# Machine-learning estimates for possibly hypothetical materials (not simulated directly)

Rh1 Ta4 W1 (#123); ML-r²SCAN; unscreened plasma energy of free electrons: 5.15 eV
Ag1 Ba1 C1 (#11); ML-r²SCAN; unscreened plasma energy of free electrons: 3.31 eV